Q: What does ML-r2SCAN+rVV10 shifted to the HSE06 gap give for orthorhombic Ra9Ca4Pb3F32 (Cccm)?
A: The zero-frequency electronic refractive index is 1.6.